Machine-learning estimates, not calculations

fluorite CaF2, single Sr atom replacing Ca directly beside O occupying one F site / ML-predicted HSE06 / complex binding energy for total charge +1: 0.28 eV
monoclinic HfO2, Sc on Hf's site next to interstitial N / surrogate HSE06 / complex binding energy for total charge +2: 1.4 eV
wurtzite AlN [P63mc], 1NN complex of Hf on the Al sublattice with the Fe interstitial / surrogate HSE06 / binding energy of the +3 complex: -1.06 eV
wurtzite GaN [P63mc], nearest-neighbor pair of a N atom at an interstitial site and substitutional Cd on the Ga sublattice / ML-HSE06 / energy released by the reaction Cd_Ga(0) + N_i(+1) → Cd_Ga–N_i(+1): 1.33 eV
ZB GaAs, V_Ga-Ni_i complex / ML-estimated HSE06 / charge-conserving binding energy for v_Ga(0) + Ni_i(+1) → v_Ga–Ni_i(+1): 1.34 eV
Hf0.5Zr0.5O2 in hafnia's polar orthorhombic form, with Hf and Zr in alternate (001) planes, nearest-neighbor pair of In in place of one Zr atom and Cd at a Hf site / estimated HSE06 / binding energy of the complex formed via Cd_Hf(+1) + In_Zr(0) → Cd_Hf–In_Zr(+1): 0.6 eV
2H-WSe2 [P63/mmc], 1NN complex of an extra Li atom between lattice sites with an extra Li atom between lattice sites / ML-HSE06 / stabilization energy of the pair in Li_i(+1) + Li_i(+1) → Li_i–Li_i(+2): -0.38 eV
3C-SiC, Al on the Si site next to Mn replacing a Si atom / ML-predicted HSE06 / complex binding energy for total charge 0: 0.57 eV
zircon, ZrSiO4, calcium replacing a silicon atom paired with a lithium atom occupying a zirconium site / surrogate HSE06 / charge-conserving binding energy for Ca_Si(-2) + Li_Zr(-3) → Ca_Si–Li_Zr(-5): -1.54 eV
β-Ga2O3, C on O's site next to a vacancy of Ga / estimated HSE06 / energy released by the reaction C_O(+2) + v_Ga(-3) → C_O–v_Ga(-1): 3.88 eV
low quartz (SiO2), F substituting for O paired with an extra, interstitial Cu atom / surrogate HSE06 / pair binding energy (F_O(+1) + Cu_i(+1) → F_O–Cu_i(+2)): -1.06 eV
crystalline InGaZnO4, with Ga and Zn ordered in rows, nearest-neighbour pair of the Ga_In substitutional defect and Sr at a site normally held by Zn / surrogate HSE06 / binding energy (positive if they attract) (Ga_In(0) + Sr_Zn(0) → Ga_In–Sr_Zn(0)): 0.17 eV
diamond cubic Si, nearest-neighbor pair of interstitial Mn and As in place of one Si atom / ML-HSE06 / neutral-state association energy: 0.36 eV